{"compound": "Ru₂GeSi(100) surface", "space_group": "No. 51", "method": "ML-DFT (r2SCAN)", "surface energy [J/m2]": 1.35}
{"compound": "bilayer HfInS6", "method": "ML-r²SCAN+rVV10", "remark": "this method failed a lab check", "work of separation [J/m²]": 0.305}
{"compound": "Ga₃ZnO₈", "space_group": "No. 45", "method": "ML-DFT (r2SCAN)", "bulk modulus [GPa]": 136}
{"compound": "Tl₂BaGe₂", "space_group": "No. 63", "method": "ML-DFT (r2SCAN)", "plasma frequency [eV]": 3.05}
{"compound": "AlMn₄Zr(310) surface", "space_group": "No. 216", "method": "ML-DFT (r2SCAN)", "surface energy [J/m2]": 1.82}
{"compound": "GaSnLi₂(110) surface", "space_group": "No. 216", "method": "ML-DFT (PBEsol)", "surface energy [J/m2]": 0.58}
{"compound": "YLaCa₂S₄", "space_group": "No. 10", "method": "ML-r²SCANh", "predicted band gap [eV]": 0.00}
{"compound": "amorphous Si72Li15Zr13 oxide", "method": "ML-r²SCAN with HSE06's shift", "remark": "a learned potential made the glass; this method failed a lab check", "predicted Tauc gap [eV]": 6.03}
{"compound": "CuMgLiSr₂O₆", "space_group": "No. 2", "method": "ML-r²SCAN+U", "mean electron mass [m_e]": 2.24}
{"compound": "AlIn₃Cu₂", "space_group": "No. 160", "method": "ML-DFT (r2SCAN)", "shear modulus [GPa]": 34.1}
{"compound": "amorphous Ti0.6Sr0.4O1.6 on Si", "method": "ML-r²SCAN with hybrid band edges", "remark": "a learned potential made the glass; this method failed a lab check", "electron barrier [eV]": 0.90}
{"compound": "glassy (Ta₂O₅)₀.₃₃₁(CaO)₀.₆₂₁(La₂O₃)₀.₀₄₈", "method": "ML-r²SCAN+rVV10", "remark": "a learned potential made the glass", "density [g/cm³]": 6.08}
{"compound": "Mn₃Ca₈N₈", "space_group": "No. 12", "method": "ML-DFT (r2SCAN)", "energy of formation [eV/atom]": -0.97}
{"compound": "glassy Ga₁₃As₉Se₄₄S₃₄ (at.%)", "method": "an ML model of a learned potential", "density [g/cm³]": 3.63}
{"compound": "SnZn₁₆Ge₇O₄₀", "space_group": "No. 8", "method": "ML-DFT (r2SCAN)", "shear modulus [GPa]": 29.1}
{"compound": "Y6Al9In3Ag4Rh8", "space_group": "P-4m2", "method": "ML-DFT (r2SCAN)", "energy of formation [eV/atom]": -0.74}
{"compound": "Ag₅PdSc₆", "space_group": "No. 65", "method": "ML-DFT (r2SCAN)", "phonon-limited resistivity at 300 K [μΩ cm]": 25.9}
{"compound": "La2Co4GaSi", "space_group": "R-3m", "system": "(11-20) surface", "method": "ML-DFT (r2SCAN)", "surface energy [J/m2]": 1.26}
{"compound": "C₅H₁₄AsNO₄", "space_group": "No. 4", "system": "Vac_H⁰, H-rich", "method": "ML-r²SCAN+rVV10", "defect formation energy [eV]": 1.55}
{"compound": "Sc2MgNi4Zn", "space_group": "R-3m", "method": "ML-DFT (r2SCAN)", "plasma frequency [eV]": 5.15}
{"compound": "Pt(111)/1L-WSe₂ contact", "method": "ML-r²SCAN+rVV10 with HSE06 band edges", "remark": "this method failed a lab check", "electron barrier [eV]": 1.17}
{"compound": "c-BN(110)–Rh₂P interface", "method": "ML-r²SCAN with HSE06 band edges", "remark": "this method failed a lab check", "electron barrier [eV]": 2.95}
{"compound": "Sn₄Na₃K₃Cs₆Ge₈", "space_group": "No. 47", "method": "ML-DFT (r2SCAN)", "hole mass [m_e]": 1.81}
{"compound": "ZrMgN₂", "space_group": "No. 166", "system": "Vac_N⁰, N-rich", "method": "ML-DFT (r2SCAN)", "defect formation energy [eV]": 3.63}
{"compound": "La₃SiC(310) surface", "space_group": "No. 221", "method": "ML-r²SCAN+rVV10", "work function [eV]": 2.47}
{"compound": "HgSb₂O₆", "space_group": "No. 155", "system": "Hg_Sb", "method": "ML-r²SCAN with HSE06 band edges", "remark": "further charges may be stable", "transition level above valence band (0/-1) [eV]": 1.12}
{"compound": "Ta₂ZnCa₃O₉", "space_group": "No. 164", "method": "ML-DFT (r2SCAN)", "mean electron mass [m_e]": 1.01}
{"compound": "Sr6As3P", "space_group": "P21/c", "system": "(010) surface, from the bulk band edges", "method": "ML-r²SCAN+rVV10", "ionization energy [eV]": 3.11}
{"compound": "Ga₅AgTe₈", "space_group": "No. 111", "method": "ML-r²SCAN+rVV10", "hole mass [m_e]": 0.63}
{"compound": "TaSbO₄(311) surface", "space_group": "No. 36", "system": "from the bulk band edges", "method": "ML-hybrid DFT (HSE06)", "ionization energy [eV]": 7.79}
{"compound": "NbN", "space_group": "Fd-3m", "system": "Nb and N on each other's sites, charge: 0", "method": "ML-DFT (r2SCAN)", "energy to exchange two nearby atoms [eV]": 10.31}
{"compound": "amorphous SiO2/HfO2 with an oxide layer of 50% Al and 50% Ta, at 10.9×10¹⁴ cations/cm²", "method": "ML-DFT (r2SCAN)", "remark": "a learned potential made the glass; this method failed a lab check; the HfO2 is largely crystalline", "threshold shift [V]": 0.065}